# Properties predicted by machine learning for real and hypothetical materials

formula; symmetry; system; theory; remark; result
LaGa7O12; P-1, triclinic; temp. 300 K; ML-r2SCAN; -; isotopically pure lattice thermal conductivity 4.6 W/(m K)
Zr2WMnB3; Cmcm, orthorhombic; (041) slab; ML-r2SCAN; -; surface energy 2.89 J/m²
Hf7Cu3; P6_3mc, hexagonal; -; ML-r2SCAN; -; bulk modulus 116 GPa
Cr3Zr gate electrode on amorphous Al2O3; -; -; ML-r2SCAN; a learned potential made the glass; unrelaxed work of separation 2.98 J/m²